These calculated values have been blurred a little, so none is exact.

Checked the approximate r2SCAN highest transition state energy for dopant hopping for B migration by the vacancy mechanism in NiSi (Pnma, orthorhombic, on Si's site, paired with a vacancy of Si) and got 0.46 eV.
Next is vacancy-mediated indium diffusion on the gallium sublattice in GaP (F-43m, No. 216, zinc-blende, triply negative) (remark: The r2SCAN search in 216 sites also met a path whose top is at only about 2.1 eV), where approximate HSE06 puts the highest transition state energy for dopant hopping at 1.38 eV.
The highest transition state energy for dopant hopping that approximate r2SCAN assigns to Zn migration by the vacancy mechanism in Rh (Fm-3m, fcc, on Rh's site, paired with a vacancy of Rh) is 1.16 eV.
Next is Zr migration by the vacancy mechanism in HfO2 (P21/c, monoclinic, on Hf's site, paired with a vacancy of Hf, charge -4), where approximate r2SCAN puts the highest transition state energy for dopant hopping at about 2.0 eV.
For Ag migration by the vacancy mechanism in Al (Fm-3m, fcc, on Al's site, paired with a vacancy of Al), we find the approximate r2SCAN highest transition state energy for dopant hopping to be 0.47 eV.
Approximate r2SCAN highest transition state energy for dopant hopping for vacancy-mediated zirconium diffusion on the tantalum sublattice in TaN (P-6m2, No. 187, WC-type): about 1.95 eV.
In the case of vacancy-mediated zinc diffusion on the gallium sublattice in GaSb (F-43m, No. 216, zinc-blende, net charge -4) (remark: The guest and the vacancy have formal charges of one sign, so they may repel, and be kept together only by the definition), the highest transition state energy for dopant hopping from approximate r2SCAN is about 1.7 eV.
If you need the highest transition state energy for dopant hopping for F migration by the vacancy mechanism in TiO2 (P42/mnm, rutile, on O's site, paired with a vacancy of O, charge +3) (remark: The guest and the vacancy have formal charges of one sign, so they may repel, and be kept together only by the definition), approximate r2SCAN gives about 0.9 eV.
